ML estimates for real and hypothetical materials (not first-principles results).

Calculations on tetragonal magnesium indium sulfide (100) (space group P4₁22) with ML-r²SCAN+rVV10 yield a valence band maximum below the vacuum level of 6.43 eV. Calculations on Sn(100) on an OsB₂(110) (ruthenium diboride structure) substrate with ML-r²SCAN+rVV10 (remark: this method failed a lab check) yield a work of separation (WoS) of 1.81 J/m2. With an ML model of a dielectric-dependent hybrid with spin–orbit coupling, we obtain for β-In₀.₂₅Al₀.₇₅GaO₃/β-Ga₁.₂₅Al₀.₇₅O₃, pseudomorphic on β-Al₀.₇₅Ga₁.₂₅O₃(010) (remark: this method failed a lab check) a valence band discontinuity ΔEv (positive if higher in β-Al₀.₇₅In₀.₂₅GaO₃) of 0.03 eV. Calculations on cubic PdCs₂H₆ (space group Fm-3m) with ML-DFT-r2SCAN yield an optical permittivity ε_opt of 2.74. With ML-DFT-r2SCAN, we obtain for glassy B₂₄C₁₁Fe₅₆Zr₉ (remark: a learned potential made the glass) a ΔE_form of 0.01 eV atom⁻¹. With ML-DFT-r2SCAN, we obtain for tetragonal PtPd₂AgFe₈ (space group P4/nmm) an unscreened plasma frequency of 5.62 eV. Calculations on monoclinic Fe₇Ge₄ (space group Cc) with ML-DFT-r2SCAN yield an unscreened plasma frequency of 2.48 eV. Calculations on a bromine dopant on a sulfur site in monoclinic boron disulfide (space group P2₁/c) with ML-DFT-HSE06 (remark: further charges may be stable) yield a transition level ε(+/0) measured from the VBM of 1.10 eV.